{"compound": "Sr5HfNb4Ga2O20", "space_group": "P-3m1", "method": "ML-r²SCAN+U", "effective mass of electrons [m0]": 1.26}